Properties predicted by machine learning (not first-principles results):

orthorhombic TaNaCs2Te4 (Fddd), neutral point defect Va_Te, Te-rich chemical potentials by ML-r2SCAN+rVV10 -> ΔEf 3.31 eV
trigonal In2La12Sb6Te3Se (P-3m1) by ML-r2SCAN+rVV10 -> formation enthalpy -1.54 eV atom⁻¹
amorphous Si60Al27Sr13 oxynitride with 41% N by ML-r2SCAN+rVV10 (remark: a learned potential made the glass) -> density ρ 3.09 g/cm3
tetragonal Ti5Ge4 (P4_12_12), neutral point defect Va_Ti, Ti-rich chemical potentials by ML-r2SCAN -> ΔEf 2.38 eV
triclinic SrOHCl (P-1) by ML-r2SCAN -> high-frequency dielectric constant 2.67
orthorhombic Y6Si2Ni4Sb12Rh9 (Cmcm) by ML-r2SCAN -> formation enthalpy -0.81 eV atom⁻¹
monoclinic Pd5Si2 (C2/c) by ML-PBEsol -> shear modulus μ 42.1 GPa
AlAs/GaAs0.625Sb0.375 on GaP(001) by ML-HSE06 + SOC (remark: this method failed a lab check) -> valence band step from GaAs0.625Sb0.375 to AlAs -1.22 eV
bilayer TiCAsH3O3 by ML-r2SCAN+rVV10 (remark: this method failed a lab check) -> interlayer separation energy 0.257 J/m^2
cubic PdOsSc2 (Fm-3m), (311) surface plane by ML-r2SCAN -> surface energy per unit area 2.02 J/m^2
amorphous 75.8CaO-22.4P2O5-1.9Al2O3 (mol%) by ML-r2SCAN (remark: a learned potential made the glass) -> static dielectric constant 9.8
hexagonal BiAlCa14 (P-6m2), (0001) surface plane by ML-LDA -> surface energy per unit area 0.53 J/m^2
Sc12SbBi3 (P4/mmm) by ML-r2SCAN -> free-carrier plasma frequency 2.73 eV
In0.5Ga0.5P–AlP0.625Sb0.375 heterointerface, (001) orientation, at the in-plane lattice constant of InP by ML-HSE06 + SOC (remark: this method failed a lab check) -> conduction band step from In0.5Ga0.5P to AlP0.625Sb0.375 0.03 eV
Li12TiAg6S11 (P-3m1) by ML-r2SCAN+D4 -> formation enthalpy -1.07 eV atom⁻¹
W(110) [Im-3m]/Ba2NF(0001) [R-3m] by ML-r2SCAN+rVV10 (remark: this method failed a lab check) -> work of interfacial separation 1.18 J/m^2
monoclinic Co16Li3Ge3O28 (C2) by ML-PBEsol+U -> low-frequency dielectric constant 11.8
amorphous 88ZrO2-12SrO (mol%) by ML-r2SCAN (remark: a learned potential made the glass) -> static dielectric constant 22.2
monoclinic Sn2In3Sc2Mg2N9 (C2/c) by ML-r2SCANh (remark: without LO-TO splitting) -> highest phonon wavenumber at q = 0 (without LO–TO splitting) 669 1/cm
tetragonal GaZn2Ni3 (P4/mmm) by ML-r2SCAN -> free-carrier plasma frequency 6.15 eV
amorphous Si17Ge14Se42S27 by ML-r2SCAN+D3 (remark: a learned potential made the glass) -> formation energy -0.35 eV atom⁻¹
cubic PbRb2Cl6 (Fm-3m) by ML-HSE06 -> high-frequency dielectric constant 3.01
BiGaO3–SrSnO3 heterointerface, (001) orientation, at the in-plane lattice constant of SrHf0.25Ti0.75O3 by an ML model of a dielectric-dependent hybrid + SOC (remark: this method failed a lab check) -> conduction band step from BiGaO3 to SrSnO3 -0.11 eV
monoclinic Tl14Sr13O (C2/m) by ML-r2SCAN -> free-carrier plasma frequency 1.86 eV
a-SiO2/a-HfO2 heterostructure with a ternary oxide interlayer of 75 cation% Ba and 25 cation% Al by ML-r2SCAN (remark: a learned potential made the glass; this method failed a lab check; the HfO2 is largely crystalline) -> threshold-voltage change (ΔVTH) -1.076 V
orthorhombic NpBiRb2Se4 (Cmmm) by ML-HSE06 -> predicted bandgap energy 1.40 eV
Fe5Si3/Ge(110) Schottky junction by ML-r2SCAN -> interface energy per unit area 1.73 J/m^2
Ge–In0.25Al0.75As heterointerface, (001) orientation, at the in-plane lattice constant of Si0.21875Ge0.78125 by ML-HSE06 + SOC (remark: this method failed a lab check) -> valence band step from In0.25Al0.75As to Ge 0.92 eV
orthorhombic CoNi3Sc4 (Pmmm) by ML-r2SCAN -> shear modulus μ 55 GPa
amorphous 62.6Al2O3-24.4SiO2-13SrO (mol%) by ML-r2SCAN (remark: a learned potential made the glass) -> predicted E_gap (incl. tail states) 4.20 eV
amorphous Ga28Sb25S47 by an ML model of a learned potential -> density ρ 4.22 g/cm3
crystalline W3Zn gate on a-HfSiO4 by ML-r2SCAN (remark: a learned potential made the glass) -> unrelaxed work of separation 1.82 J/m^2